# ML estimates for real and hypothetical materials (not simulated directly)

According to ML-r2SCAN+rVV10 with HSE06 band edges, Ag(111) on top of AgScO2(0001) (remark: this method failed a lab check) has an electron barrier of 2.78 eV.
According to ML-r2SCAN+rVV10 with HSE06 band edges, Pt(100) on top of CsF(100), fit 2 (remark: this method failed a lab check) has an electron barrier of 4.23 eV.
According to ML-r2SCAN+rVV10 with HSE06 band edges, TaP(103) on top of ZnSe(110) (remark: this method failed a lab check) has an electron barrier of 0.96 eV.
At the ML-r2SCAN+rVV10 with HSE06 band edges level, Pnnm CuSe2(010) on Pca21 ZrO2(110) (remark: this method failed a lab check) shows an electron barrier of 3.34 eV.
According to ML-r2SCAN+rVV10 with HSE06 band edges, P42/mnm IrO2(110) on R-3c LaAlO3(01-12) (remark: this method failed a lab check) has an electron barrier of 3.42 eV.
At the ML-r2SCAN+rVV10 with HSE06 band edges level, LaS(100) on top of BaWO4(001) (remark: this method failed a lab check) shows an electron barrier of 0.62 eV.
At the ML-r2SCAN+rVV10 with HSE06 band edges level, LaRh2(110) on top of MgTiO3(0001) (remark: this method failed a lab check) shows an electron barrier of 0.73 eV.
At the ML-r2SCAN+rVV10 with HSE06 band edges level, P4/mmm Ba2Nb5O9(001) on P63/mmc CuScO2(11-20) (remark: this method failed a lab check) shows an electron barrier of 1.61 eV.
At the ML-r2SCAN+rVV10 with HSE06 band edges level, In(110) on top of MgSe2(100) (remark: this method failed a lab check) shows an electron barrier of 1.42 eV.
At the ML-r2SCAN+rVV10 with HSE06 band edges level, MoP2(010) on top of TmTe2(100) [Pa-3] (remark: this method failed a lab check; 4f levels left out) shows an electron barrier of 0.59 eV.
At the ML-r2SCAN+rVV10 with HSE06 band edges level, Co2Si(100) on top of AgScO2(01-12) (remark: this method failed a lab check) shows an electron barrier of 1.34 eV.
According to ML-r2SCAN+rVV10 with HSE06 band edges, Ir2Si(010) on top of Sc2Te3(001) (remark: this method failed a lab check) has an electron barrier of 0.20 eV.
At the ML-r2SCAN+rVV10 with HSE06 band edges level, ScPt3(110) on top of PtO2(010) (remark: this method failed a lab check) shows an electron barrier of 0.89 eV.
According to ML-r2SCAN+rVV10 with HSE06 band edges, CoPt(100) on top of InGaP2(100) [zincblende (110)] (remark: this method failed a lab check) has an electron barrier of 0.91 eV.
At the ML-r2SCAN+rVV10 with HSE06 band edges level, NiAl(110) on top of BiTaO4(010) (remark: this method failed a lab check) shows an electron barrier of 1.85 eV.
At the ML-r2SCAN+rVV10 with HSE06 band edges level, R-3m PtCoO2(0001) on I-42d CuBSe2(101) (remark: this method failed a lab check) shows an electron barrier of 1.65 eV.
According to ML-r2SCAN+rVV10 with HSE06 band edges, WC(10-10) on top of Ta3N5(001) (remark: this method failed a lab check) has an electron barrier of 0.77 eV.
At the ML-r2SCAN+rVV10 with HSE06 band edges level, HfMo2(100) on top of Be2C(111), fit 2 (remark: this method failed a lab check) shows an electron barrier of 1.09 eV.
At the ML-r2SCAN+rVV10 with HSE06 band edges level, monoclinic MoTe2(001) on top of PbZrO3(001) (remark: this method failed a lab check) shows an electron barrier of 2.60 eV.
According to ML-r2SCAN+rVV10 with HSE06 band edges, Pm-3m ThTe(110) on I4/mmm Tb2O2Te(103) (remark: this method failed a lab check; 4f levels left out) has an electron barrier of 0.10 eV.
At the ML-r2SCAN+rVV10 with HSE06 band edges level, CuAl(11-2) on top of cubic CdS(110) (remark: this method failed a lab check) shows an electron barrier of 0.12 eV.
According to ML-r2SCAN+rVV10 with HSE06 band edges, YAg(110) on top of ferroelectric orthorhombic HfO2(110) (remark: this method failed a lab check) has an electron barrier of 1.34 eV.
According to ML-r2SCAN+rVV10 with HSE06 band edges, CuAu3(111) on top of hexagonal MoTe2(0001) (remark: this method failed a lab check) has an electron barrier of 0.38 eV.
At the ML-r2SCAN+rVV10 with HSE06 band edges level, TiSi(210) on top of cubic C(110) (remark: this method failed a lab check) shows an electron barrier of 4.25 eV.